These notes report only estimates from a machine-learned model of what the named methods would give, not calculations or measurements. Some random noise has been added.

The ML-estimated HSE06 functional places the binding energy of the added interstitial for a vacancy with two Zn on neighbouring lattice sites in silicon after capturing the Au interstitial (remark: all defects neutral) at about 4.68 eV.
Going by ML-estimated HSE06, the binding energy (positive if they attract) (between neutral defects) for the Ni_i-Bi_O associate in rutile germanium dioxide should be 2.5 eV.
In this work, the work of adhesion (energy per area to part the interface into relaxed surfaces, leaving the impurity where the energy is lower) for anti-CdI2-type Nb₂C(011̄2) coated with Au(001), with Mg at a coverage of 1/4 ML at the boundary (remark: not checked against measurements) at the ML-estimated r²SCAN level is 2.63 J/m².
The Eb for neutral defects (positive = bound) obtained with ML-estimated HSE06 for substitutional Bi on the N site adjacent to substitutional Re on the B site (Bi_N–Re_B) in h-boron nitride (P6_3/mmc, #194) is about 4.2 eV.
Method: ML-estimated HSE06; property: interstitial trapping energy; structure: a vacancy decorated with one C on adjacent substitutional sites in diamond-cubic germanium after capturing one Li atom in an interstitial position (remark: all defects neutral); value: about 2.5 eV.
Checked the ML-estimated r²SCAN relaxed film-substrate work of separation for an overlayer of Sn(100) on rock salt-type VN(001) with F at a dose of 4.0e14 cm^-2 at the buried interface (remark: not checked against measurements) and got 0.3 J/m².
ML-estimated r²SCAN interface segregation energy (referenced to the dopant inside the semiconductor, negative if the best interface site attracts it) for an interstitial B atom in the interfacial region of Ti₂N (relaxed from COD 1100031)/Si(100) (remark: an idealized interface): -3.59 eV.
With ML-estimated r2SCAN+rVV10, the relaxed film-substrate work of separation for Pd(001) on rutile-type RuO₂(100) with a sheet density of 1.1e15 O atoms per cm² between them (remark: this method has passed no lab check, and failed one on pairs that react) is 1.67 J/m².
Method: ML-estimated r²SCAN; property: best-site segregation energy (interface minus semiconductor interior); structure: interstitial B at the VSi₂/Si(110) interface (remark: an idealized interface); value: -3.4 eV.
[ML-estimated HSE06] The binding energy for neutral defects (energy released on pairing) for Ni substituting for Ge paired with B substituting for Ge in zinc-blende Si0.5Ge0.5 (an ordered alloy) is -0.01 eV.
